Estimated by a model fitted to DFT

Crystal  Functional  Ideal work of separation (W_sep) [J m-2]
rhombohedral Ni3C(10-14)/rhombohedral LiPb(10-11) interface  estimated r2SCAN+rVV10  2.65